Properties predicted by machine learning for possibly hypothetical materials (not first-principles results):

ML-HSE06 hybrid DFT gives ZrCuRa<sub>2</sub>S<sub>5</sub> (Cmc2<sub>1</sub>) a predicted band gap of 0.0 eV.

ML-r2SCAN meta-GGA gives VCaO<sub>3</sub>Cl (Pnma) a hole mass of 4 m_e.